Surrogate-model predictions

Within ML-predicted r2SCAN+rVV10, W$_{2}$B(001) (I4/mcm) on RbBr(100) (Fm-3m) (remark: this method failed a lab check: work of separation) is found to have an interface separation energy of 0.47 J/m2.
Within ML-predicted r2SCAN+rVV10, Ba$_{3}$P$_{2}$O$_{8}$(0001) (R-3m) on LaSF(001) (P4/nmm) is found to have an interface separation energy of 0.3 J/m2.